Estimates, from a fitted model

Columns: ML-estimated bulk modulus B [GPa]; ML-estimated Debye characteristic temperature [K]; ML-estimated tensile modulus [GPa]; ML-estimated formation enthalpy [eV/atom]
LuF₂ (Fm3̄m, no. 225) = 90, 290, 101, -3.63
WFe₁₂ = 170, 420, 220, 0.04
NbC0.792Ho0.198 (Fm-3m) = 210, 510, 303, -0.66
MgCa₂As₂ = 47, 330, 75, -1.19
V0.4Ti0.6N = 290, 790, 398, -1.55
C₂Se₂ = 6.6, 120, 9.8, 0.64
Pr₀.₈Gd₀.₂ = 31, 150, 42.0, -0.07
YSe₃ = 49, 220, 63, -1.37
TiTe₃ = 41, 190, 48.6, -0.64
InYb₂P₂Sb = 67, 230, 76, -0.96
Ca₀.₉₉Zn₀.₀₁CO₃ = 71, 500, 85, -2.52
Ta2AlNi9 = 210, 420, 256, -0.38
Ge₅Ba₃ = 38, 220, 53, -0.62
PbRuS₂I₃Br₂ = 15, 120, 20.3, -0.36
Y₀.₄₉Nd₀.₅₁H₁.₉ = 76, 410, 123, -0.75
EuPd₃Al₀.₁₅₈₄Sn₀.₃₂₁₆ (Pm3̄m, no. 221) = 120, 210, 102, -0.75
Mo4O9.66F2.34 = 44, 340, 82, -2.08
Ca₀.₉₁La₀.₀₉Co₁.₈₉As₂ = 69, 290, 117, -0.64
NiCdTi = 120, 310, 129, -0.24
KTeNO₅ = 39, 290, 51, -1.06
Eu2ZnAs2 (P63/mmc) = 51, 250, 81, -1.15
Ni₀.₈Mn₀.₂Te₁.₃₃ = 55, 220, 71, -0.28
LaBi2BrO4 = 69, 260, 85, -2.10
Bi₂Sr₃ = 34, 160, 43.6, -0.99